Note: every value here is a machine-learned estimate of the named method's result; none was calculated or measured. Some random noise has been added.

In the case of a substitutional Sn dopant next to Ni in an interstitial position (Sn_Si–Ni_i) in diamond cubic silicon, the E_bind (energy released on pairing) for neutral pair from neutral constituents from ML-estimated HSE06 hybrid DFT is about 0.13 eV.
For reference, the ML-estimated HSE06 hybrid DFT total binding energy for the vacancy-centred GeZn2V cluster in diamond cubic silicon (remark: all defects neutral) is 4.2 eV.
Density functional theory with ML-estimated HSE06 hybrid DFT puts the trap binding energy (last interstitial only, all species neutral, positive if trapped) for H at an interstitial site bound to a complex of one vacancy and two S on adjoining lattice sites in diamond-cubic germanium at 2.0 eV.
For a Na interstitial defect next to a Ru interstitial defect in diamond cubic silicon (Fd-3m, #227), the E_bind (neutral defects, energy released on pairing) expected from ML-estimated HSE06 hybrid DFT is about 0.9 eV.
Next is a single N interstitial held at a vacancy whose nearest neighbours include two Sn in diamond-cubic Ge (Fd-3m), where ML-estimated HSE06 hybrid DFT puts the interstitial trapping energy (energy before capture minus energy after, neutral charge states throughout) at 3.0 eV.
ML-estimated HSE06 hybrid DFT binding energy (positive if they attract) (between neutral defects) for Ag on Si's site next to interstitial Ru in diamond cubic Si (Fd-3m): 1.78 eV.
Modelling interstitial Li held at a vacancy decorated with four Te on adjacent substitutional sites in diamond-cubic germanium with ML-estimated HSE06 hybrid DFT, one finds that the trap binding energy (last interstitial only, all species neutral, positive if trapped) is 0.8 eV.
The ML-estimated HSE06 hybrid DFT number for the interstitial trapping energy (energy before capture minus energy after, neutral charge states throughout) of interstitial S trapped by the vacancy-centred SnV cluster in diamond cubic Si (Fd-3m) is 4.3 eV.
Modelling Al on Si's site next to Fe on Si's site in zinc-blende SiGe (F-43m, an ordered alloy) with ML-estimated HSE06 hybrid DFT, one finds that the binding energy Eb (positive means attraction) for neutral defects is about 0.63 eV.
The ML-estimated HSE06 hybrid DFT value of the interstitial detachment energy (cost of moving the added interstitial far from the cluster, all species neutral) for the defect in diamond cubic Si (Fd-3m) made by adding interstitial Ti to a vacant site bordered by three Ge in substitutional positions is 2.92 eV.
The ML-estimated HSE06 hybrid DFT data give the binding energy E_b (neutral defects, > 0 is attractive) for the P(Ge)–Br(Ge) center in zinc-blende Si0.5Ge0.5 (alloy in an ordered configuration) as 1.04 eV.
For the Eb (neutral pair from neutral constituents, positive = bound) of the Sr–Fe complex (Sr_Ge–Fe_i) in zinc-blende Si0.5Ge0.5 (modeled as an ordered alloy), ML-estimated HSE06 hybrid DFT yields 2.55 eV.
With the ML-estimated HSE06 hybrid DFT functional, the binding energy of the complex for neutral defects (positive = bound) for B on Ge's site next to Fe on Ge's site in zinc-blende SiGe (F-43m, an ordered alloy) works out to 0.1 eV.
For the Ba–Ni complex (Ba_Si–Ni_Si) in diamond cubic silicon, the binding energy (neutral pair from neutral constituents, positive = bound) expected from ML-estimated HSE06 hybrid DFT is about 1.77 eV.
Within the ML-estimated HSE06 hybrid DFT approximation, the binding energy (positive if they attract) (between neutral defects) for a pair made of a substitutional copper impurity and a substitutional tin impurity in Ge takes the value 0.07 eV.
[ML-estimated HSE06 hybrid DFT] The pairing energy (neutral pair from neutral constituents, positive = bound) for a nearest-neighbor Au_i–C_Ge pair in diamond-cubic Ge is 0.9 eV.
ML-estimated HSE06 hybrid DFT | the N_{Si}–Sc_{i} complex in zinc blende Si0.5Ge0.5 (ordered alloy phase) | binding energy (positive if they attract) (between neutral defects) | 2.8 eV
